Machine-learning estimates, not calculations

We ran estimated HSE on the lithium–chlorine complex (Li_{i}–Cl_{O}) in cubic Y2O3 and found that its complex binding energy (positive = bound) for Cl_{O}^{+1} + Li_{i}^{+1} -> (Cl_{O}-Li_{i})^{+2} is -0.15 eV.
We ran ML-estimated HSE on the rhenium–lithium complex (Re_{Al}–Li_{Al}) in wurtzite AlN (#186) (remark: shallow levels aren't counted) and found that its ε(+2/+1) − Ev is 0.36 eV.
When the strontium–lutetium complex (Sr_{Hf}–Lu_{Hf}) in HfO2 (#29) is calculated with surrogate HSE (remark: shallow levels aren't counted), the ε(+1/0) − Ev is 0.58 eV.
We ran estimated HSE on the molybdenum–arsenic complex (Mo_{Zr}–As_{Zr}) in baddeleyite (ZrO2) and found that its complex binding energy (positive = bound) for neutral defects is 0.8 eV.
When the nickel–carbon complex (Ni_{i}–C_{Si}) in zinc-blende SiC is calculated with ML-HSE, the complex binding energy (positive = bound) for C_{Si}^{0} + Ni_{i}^{0} -> (C_{Si}-Ni_{i})^{0} is 0.91 eV.
When the iron–titanium complex (Fe_{i}–Ti_{In}) in zinc-blende InP (#216) is calculated with surrogate HSE, the complex binding energy (positive = bound) for neutral defects is 0.26 eV.
We ran ML-predicted HSE on the vacancy–carbon complex (v_{Se}–C_{Se}) in 2H-WSe2 and found that its complex binding energy (positive = bound) for C_{Se}^{-1} + v_{Se}^{0} -> (C_{Se}-v_{Se})^{-1} is 0.73 eV.
We ran estimated HSE on the chlorine–carbon complex (Cl_{O}–C_{In}) in bixbyite In2O3 and found that its complex binding energy (positive = bound) for Fermi energy at mid-gap is 0.65 eV.
When the chlorine–nitrogen complex (Cl_{i}–N_{O}) in A-La2O3 is calculated with ML-estimated HSE, the complex binding energy (positive = bound) for N_{O}^{-1} + Cl_{i}^{+1} -> (N_{O}-Cl_{i})^{0} is 0.96 eV.
When F migration by the vacancy mechanism in TiO2 (P42/mnm) (rutile, on O's site, paired with a vacancy of O, charge +1) is calculated with ML-r²SCAN, the migration barrier is 1.84 eV.
We ran ML-predicted HSE on the carbon–selenium complex (C_{i}–Se_{O}) in alpha-quartz SiO2 (#154) and found that its complex binding energy (positive = bound) for neutral defects is 1.06 eV.
We ran ML-HSE on the sodium–cobalt complex (Na_{i}–Co_{Ge}) in zinc-blende SiGe (long-range-ordered alloy) and found that its complex binding energy (positive = bound) for Co_{Ge}^{-1} + Na_{i}^{+1} -> (Co_{Ge}-Na_{i})^{0} is 0.69 eV.